{"compound": "Mo2V3MnTi2", "space_group": "P4/mmm", "method": "ML-DFT (r2SCAN)", "predicted band gap with spin-orbit coupling [eV]": 0.00}
{"compound": "Ga3Co2Ti4C3", "space_group": "C2/c", "method": "ML-DFT (r2SCAN)", "predicted band gap with spin-orbit coupling [eV]": 0.00}
{"compound": "Hg2Cs2SbAs", "space_group": "P3m1", "method": "ML-hybrid DFT (HSE06)", "predicted band gap with spin-orbit coupling [eV]": 0.13}
{"compound": "NbHfS3", "space_group": "P21/m", "method": "ML-DFT (r2SCAN)", "predicted band gap with spin-orbit coupling [eV]": 0.00}